Properties predicted by machine learning for materials that may not exist (not simulated directly):

With ML-r2SCAN, we obtain for BaNi2SnP in P4/nmm, No. 129 an electrical resistivity times electron mean free path (ρ·λ) for transport along the best axis of 10.8 ×10⁻¹⁶ Ω m².

With ML-r2SCAN, we obtain for BaCa4Pd2 in Ima2 an electrical resistivity times electron mean free path (ρ·λ) for transport along the best axis of 32.3 ×10⁻¹⁶ Ω m².

Calculations on Pd4Sn3Ga2 in C2/m, No. 12 with ML-r2SCAN yield an electrical resistivity times electron mean free path (ρ·λ) for transport along the best axis of 11.8 ×10⁻¹⁶ Ω m².

With ML-r2SCAN, we obtain for CdAl in R-3m, No. 166 an electrical resistivity times electron mean free path (ρ·λ) for transport along the best axis of 7.5 ×10⁻¹⁶ Ω m².

Calculations on CaTiSb2 in R-3m, No. 166 with ML-r2SCAN+rVV10 yield an electrical resistivity times electron mean free path (ρ·λ) for transport along the best axis of 29.8 ×10⁻¹⁶ Ω m².

Calculations on Ca6Se5 in C2/m, No. 12 with ML-r2SCAN+rVV10 yield an electrical resistivity times electron mean free path (ρ·λ) for transport along the best axis of 59.9 ×10⁻¹⁶ Ω m².

With ML-r2SCAN, we obtain for Zr6VRu5 in Immm, No. 71 an electrical resistivity times electron mean free path (ρ·λ) for transport along the best axis of 19.3 ×10⁻¹⁶ Ω m².

Calculations on Ti8N5 in R-3m, No. 166 with ML-r2SCAN yield an electrical resistivity times electron mean free path (ρ·λ) for transport along the best axis of 15.8 ×10⁻¹⁶ Ω m².

With ML-r2SCAN, we obtain for Zr2ZnIr3 in R-3m, No. 166 an electrical resistivity times electron mean free path (ρ·λ) for transport along the best axis of 10.6 ×10⁻¹⁶ Ω m².

With ML-r2SCAN, we obtain for HoRu5Si3 in Pnma, No. 62 an electrical resistivity times electron mean free path (ρ·λ) for transport along the best axis of 13.8 ×10⁻¹⁶ Ω m².

Calculations on Ti12Ag5Ru5W2 in Imma, No. 74 with ML-r2SCAN yield an electrical resistivity times electron mean free path (ρ·λ) for transport along the best axis of 15.7 ×10⁻¹⁶ Ω m².

With ML-r2SCAN, we obtain for Y3IrCu2In3 in P-62m, No. 189 an electrical resistivity times electron mean free path (ρ·λ) for transport along the best axis of 10.4 ×10⁻¹⁶ Ω m².